About these data: all values are estimated by a machine-learned model of the named method and are neither calculated nor measured. Some random noise has been added.

According to estimated r2SCAN, the interface segregation energy (lowest-energy interface site minus semiconductor bulk site) for the C-on-Si substitution at the junction of Er and Si(111) (remark: an idealized interface) equals -0.5 eV.
For a complex of the B_Mo substitutional defect and the S vacancy at nearest-neighbour separation in MoS2 (P63/mmc), the defect binding energy (pair and separate parts all uncharged, positive means bound) expected from estimated HSE06 is 1.75 eV.
Estimated HSE06 pair stabilization energy (energy saved by combining two neutral defects into a neutral complex) for a pair of adjacent defects in silicon comprising a single Au interstitial and the W-on-Si substitution: 2.9 eV.
For a system consisting of the first-neighbour pair formed by the As_Mo substitutional defect and a single S adatom in monolayer MoSe2, the estimated HSE06 binding energy (drop in energy from two distant neutral defects to one neutral pair) is 1.0 eV.
For reference, the estimated r2SCAN bulk-to-interface transfer energy (dopant energy at the best interface site minus that in the semiconductor) for interstitial Au at the Si(001) face beneath a layer of HfNi2Si2 (remark: an idealized interface) is -1.8 eV.
We report the estimated HSE06 interstitial trapping energy (energy before capture minus energy after, neutral charge states throughout) for the Fe_i defect added to the MgV cluster in germanium as about 2.1 eV.
In the estimated r2SCAN description of the YAu/Si(110) interface with the F interstitial (remark: an idealized interface), the segregation energy is -1.9 eV.
With exchange and correlation described by estimated r2SCAN+rVV10, the interfacial work of separation (both surfaces relaxed, impurity retained by the one that binds it more strongly) for a layer of Ir(111) on a substrate of OsB2(210) (ruthenium diboride structure) with an amount of O equivalent to 0.83 ML sandwiched between them (remark: this method has passed no lab check, and failed one on pairs that react) is about 0.83 J/m2.
The short answer is that the estimated r2SCAN interfacial segregation energy for an extra Hf atom between lattice sites in the interfacial region of VRh (relaxed from COD 1523175)/Ge(001) (remark: an idealized interface) is -3.6 eV.
According to estimated HSE06, the neutral-state binding energy for the Nb-on-Cu substitution next to one Ni atom in an interstitial position in Cu2O (Pn-3m) equals 2.0 eV.
In the estimated r2SCAN description of a layer of Pb(111) on a substrate of Ta-ended Ta2AlC(0001) (211 MAX structure) with F impurities at 1.2e15 cm⁻² sandwiched between them (remark: not checked against measurements), the relaxed work of separation (cost per unit area of detaching the film, with the impurity on the more favourable face) is 0.15 J/m2.
For the Mo interstitial at the PtGe2/Si(110) interface (remark: an idealized interface), estimated r2SCAN gives the interface segregation energy as -2.17 eV.
For a substitutional Sb atom at the interface of TiSb on Si(001) (remark: an idealized interface), the interfacial segregation energy expected from estimated r2SCAN is -1.26 eV.
Estimated HSE06 predicts the neutral-pair binding energy (positive when the pair is more stable than its separate neutral parts) for Sc at an interstitial site with Mg at a site normally held by Si as its nearest neighbour in SiGe, ordered as zinc blende (the real alloy is random) to be 1.8 eV.
